crystal	symmetry	theory	result
Rb2TiHf3O9	P63/m	ML-r²SCAN	electronic permittivity by r2SCAN 3.74
CoCaMoGaO5	C2	ML-r2SCAN+U and HSE06	electronic permittivity 4.55
Ba2PtHfO6	P63/mmc	ML-r2SCANh	electronic permittivity 4.62
ZnMoTeO6	C2/c	ML-r2SCAN and r2SCAN+rVV10	electronic permittivity 5.10
RuSb4Br2	C2/m	ML-r2SCAN and r2SCAN+rVV10	electronic permittivity 10.4
Zn2Fe3CrO8	R-3m	ML-HSE06	electronic permittivity 4.65
AuAlO3	Cc	ML-r²SCAN	electronic permittivity 4.20
CaMgGeS4	Pnma	ML-r²SCAN	electronic permittivity 4.60